cubic La<sub>4</sub>RuCa<sub>12</sub> intermetallic [Im-3m] | ML-DFT-r2SCAN | modulus of rigidity: 11 GPa